single-layer TiS$_3$ on an Au(111) electrode was studied in ML-r2SCAN+rVV10, where its unrelaxed work of separation equals 0.6 J/m². single-layer GaS on an As(0001) electrode was studied in ML-r2SCAN+rVV10, where its unrelaxed work of separation equals 0.2 J/m². monolayer Bi2Te3 on Mo(111) was studied in ML-r2SCAN+rVV10, where its unrelaxed work of separation equals 2.9 J/m². monolayer WSSe (S side down) on Co(0001) was studied in ML-r2SCAN+rVV10, where its unrelaxed work of separation equals 1.1 J/m². Within ML-r2SCAN+rVV10, monolayer ZrNCl on TaS2 is found to have a unrelaxed work of separation of 0.2 J/m². single-layer ZrS$_3$ on a Pt$_3$Sn(111) electrode was studied in ML-r2SCAN+rVV10, where its unrelaxed work of separation equals 0.9 J/m². Within ML-r2SCAN+rVV10, single-layer Bi$_2$Te$_3$ on a Cd(0001) electrode is found to have a unrelaxed work of separation of 0.5 J/m². Within ML-r2SCAN+rVV10, monolayer Bi2Se3 on Ru(10-11) is found to have a unrelaxed work of separation of 4.1 J/m². monolayer antimonene on Cu3Au(111) was studied in ML-r2SCAN+rVV10, where its unrelaxed work of separation equals 1.1 J/m². Within ML-r2SCAN+rVV10, single-layer TiS$_3$ on a Ca$_2$N electrode is found to have a unrelaxed work of separation of 2.9 J/m². Within ML-r2SCAN+rVV10, single-layer MoS$_2$ on an Y(10$\bar{1}$0) electrode is found to have a unrelaxed work of separation of 2.3 J/m². single-layer h-BN on a HfN(100) electrode was studied in ML-r2SCAN+rVV10, where its unrelaxed work of separation equals 0.5 J/m². single-layer GaTe on a CoSi$_2$(111) electrode was studied in ML-r2SCAN+rVV10, where its unrelaxed work of separation equals 0.3 J/m². Within ML-r2SCAN+rVV10, single-layer SnSe on a Sn(101) electrode is found to have a unrelaxed work of separation of 0.5 J/m². single-layer PdSe$_2$ on a TiN(100) electrode was studied in ML-r2SCAN+rVV10, where its unrelaxed work of separation equals 1.4 J/m². monolayer BiOI on In(101) was studied in ML-r2SCAN+rVV10, where its unrelaxed work of separation equals 0.3 J/m².